Values estimated by a neural network for real and hypothetical materials (not calculations).

Within ML-DFT (r2SCAN), the Rh(Br) alloy at 650 K is found to have a free energy change per solute atom on segregation from the bulk to grain boundaries of -1.39 eV. Within ML-DFT (r2SCAN), the Pt(Ba) alloy at 800 K is found to have a free energy change per solute atom on segregation from the bulk to grain boundaries of -1.92 eV.